{"formula": "Ba5NbNiC4N8F8", "sg": "#14", "case": "vacancy-mediated F self-diffusion, ion charge: -1, path: the easiest", "xc": "ML-HSE06 on a learned potential's paths", "migration barrier [eV]": 0.93}
{"formula": "GeNSOF5(011)", "sg": "#62", "xc": "ML-r2SCAN+rVV10", "surface energy [J/m2]": 0.17}
{"formula": "GaN–amorphous Zr0.7Sc0.3O1.59N0.18 interface", "xc": "ML-r2SCAN with hybrid band edges", "remark": "a learned potential made the glass; this method failed a lab check", "electron barrier [eV]": 1.17}
{"formula": "CsNaOsO4", "sg": "I-4", "xc": "ML-r²SCAN", "static dielectric constant": 6.8}
{"formula": "Si3Au(110)", "sg": "#223", "xc": "ML-r²SCAN", "surface energy [J/m2]": 0.85}
{"formula": "In3GaAs4", "sg": "I-42m", "case": "(102) surface", "xc": "an ML model of the study of adsorption in HSE06 (starting from r2SCAN's structures)", "adsorption energy of Cl by HSE06 [eV]": -0.24}
{"formula": "Sr2PrSbO6", "sg": "#63", "xc": "ML-r²SCAN", "electron effective mass [m_e]": 0.49}
{"formula": "ZnI3 (zinc iodide)", "sg": "#176", "xc": "ML-r2SCAN, without spin-orbit coupling, over all directions", "electron effective mass [m_e]": 1.41}
{"formula": "(H5O2)2(SO4)", "sg": "#114", "xc": "ML-HSE06", "predicted band gap [eV]": 7.66}
{"formula": "Ba3SbN", "sg": "#194", "case": "C_{N}", "xc": "ML-r2SCAN+rVV10 with HSE06 band edges", "remark": "further charges may be stable", "transition level above valence band (0/-1) [eV]": 0.80}
{"formula": "La5Hf2N6 (lanthanum hafnium nitride)", "sg": "#12", "case": "V_{La} (q = 0), μ_La at the La-rich limit", "xc": "ML-r²SCAN", "formation energy [eV]": 2.66}
{"formula": "hafnium metal (Hf)", "sg": "#194", "case": "dilute solid solution of silicon", "xc": "ML-r²SCAN", "heat of solution from its element [eV]": -0.59}
{"formula": "a-SiO2-GeO2-TiO2 (23 mol% GeO2 and 14 mol% TiO2, balance SiO2)", "xc": "ML-r2SCAN+rVV10", "remark": "a learned potential made the glass", "formation energy [eV/atom]": -2.72}
{"formula": "P-phase copper(I) tetrathiomolybdate", "case": "Ni_{Cu}", "xc": "ML-HSE06", "remark": "further charges may be stable", "transition level above valence band (+1/0) [eV]": 0.23}
{"formula": "lanthanum(III) tungstate (La2W3O12)", "sg": "#15", "case": "V_{O} (q = 0), μ_O at the O-rich limit", "xc": "ML-r²SCAN", "formation energy [eV]": 4.99}
{"formula": "intermetallic Hf2Ru9Zn", "sg": "#123", "xc": "ML-r²SCAN", "plasma frequency [eV]": 4.45}